{"formula": "La(NO3)3", "sg": "P21/c", "xc": "ML-r²SCAN+rVV10 shifted to the HSE06 gap", "Δn at 589 nm": 0.125}
{"formula": "NaNpWO4(CrO4)", "sg": "C2", "xc": "ML-r²SCAN shifted to the HSE06 gap", "Δn at 589 nm": 0.40}
{"formula": "Br2 Cs2 I4 S1", "sg": "I4/mmm, no. 139", "xc": "ML-r²SCAN+rVV10 shifted to the HSE06 gap", "Δn at 589 nm": 1.62}
{"formula": "Bi1 I1 O1", "sg": "P4/nmm, no. 129", "xc": "ML-r²SCAN+rVV10 shifted to the HSE06 gap", "Δn at 589 nm": 0.26}
{"formula": "Zn4PS2I", "sg": "I-42m", "xc": "ML-r²SCAN shifted to the HSE06 gap", "Δn at 589 nm": 0.0223}
{"formula": "LuO(OH)", "sg": "Pmn21", "xc": "ML-r²SCAN shifted to the HSE06 gap", "Δn at 589 nm": 0.034}
{"formula": "As2 Ir1 Si3", "sg": "P1, no. 1", "xc": "ML-r²SCAN shifted to the HSE06 gap", "Δn at 589 nm": 0.64}
{"formula": "C13H14OSe", "sg": "P-1, no. 2", "xc": "ML-r²SCAN+rVV10 shifted to the HSE06 gap", "Δn at 589 nm": 0.33}
{"formula": "Br4 Cl3 S1 V3", "sg": "Cm, no. 8", "xc": "ML-r²SCAN+U+rVV10 shifted to the HSE06 gap", "Δn at 589 nm": 0.43}
{"formula": "CoSb(AsO4)2", "sg": "P21/m", "xc": "ML-r²SCAN+U shifted to the HSE06 gap", "Δn at 589 nm": 0.102}
{"formula": "Rb2PbCl2F2", "sg": "I4/mmm", "xc": "ML-r²SCAN+rVV10 shifted to the HSE06 gap", "Δn at 589 nm": 0.066}
{"formula": "Si3H14F2N2O13S2U2", "sg": "P21", "xc": "ML-r²SCAN+rVV10 shifted to the HSE06 gap", "Δn at 589 nm": 0.060}
{"formula": "Cl4 Rb1 Ru1", "sg": "Pnma, no. 62", "xc": "ML-r²SCAN+U+rVV10 shifted to the HSE06 gap", "Δn at 589 nm": 0.30}
{"formula": "Ba1 C4 Ni3 O12", "sg": "R32, no. 155", "xc": "ML-r²SCAN+U shifted to the HSE06 gap", "Δn at 589 nm": 0.195}
{"formula": "F6 H12 Si11", "sg": "P-1, no. 2", "xc": "ML-r²SCAN+rVV10 shifted to the HSE06 gap", "Δn at 589 nm": 0.224}
{"formula": "KFeI3", "sg": "Cmcm", "xc": "ML-r²SCAN+rVV10 shifted to the HSE06 gap", "Δn at 589 nm": 0.059}
{"formula": "SnCr2(SO3)4", "sg": "Pc", "xc": "ML-r²SCAN+U shifted to the HSE06 gap", "Δn at 589 nm": 0.060}
{"formula": "Pb20H15CuO3", "sg": "P-1", "xc": "ML-r²SCAN+rVV10 shifted to the HSE06 gap", "Δn at 589 nm": 0.56}
{"formula": "F3 O1 Ta1", "sg": "P-1, no. 2", "xc": "ML-r²SCAN+rVV10 shifted to the HSE06 gap", "Δn at 589 nm": 0.142}
{"formula": "Br2 Ge14 H15 N1 O1", "sg": "P-1, no. 2", "xc": "ML-r²SCAN+rVV10 shifted to the HSE06 gap", "Δn at 589 nm": 0.32}
{"formula": "H6 Ir1 K2 Li1", "sg": "P-3m1, no. 164", "xc": "ML-r²SCAN shifted to the HSE06 gap", "Δn at 589 nm": 0.042}
{"formula": "K3Sc(BO3)2", "sg": "Pnnm", "xc": "ML-r²SCAN shifted to the HSE06 gap", "Δn at 589 nm": 0.039}
{"formula": "C6H4I3NaO3S", "sg": "P2_1/c, no. 14", "xc": "ML-r²SCAN+rVV10 shifted to the HSE06 gap", "Δn at 589 nm": 0.31}
{"formula": "Ce1 S9 Sc3 Tl3 Y1", "sg": "P2/c, no. 13", "xc": "ML-r²SCAN+rVV10 shifted to the HSE06 gap", "Δn at 589 nm": 0.049}